- β-Ta₂N(10-10)/trigonal TiS₂(0001) interface: ML-r2SCAN+rVV10 with HSE06 band edges (remark: this method failed a lab check) Schottky barrier height for electrons 0.21 eV
- tetragonal BaNb₇O₉(001)/TiO₂(100) [P4₂/mnm] interface: ML-r2SCAN+rVV10 with HSE06 band edges (remark: this method failed a lab check) Schottky barrier height for electrons 0.46 eV
- cubic Ir(100)/hexagonal GdInO₃(10-10) interface: ML-r2SCAN+rVV10 with HSE06 band edges (remark: this method failed a lab check; 4f levels left out) Schottky barrier height for electrons 0.96 eV
- hexagonal V₂AlC(0001)/cubic La₂Hf₂O₇(110) interface: ML-r2SCAN+rVV10 with HSE06 band edges (remark: this method failed a lab check) Schottky barrier height for electrons 1.88 eV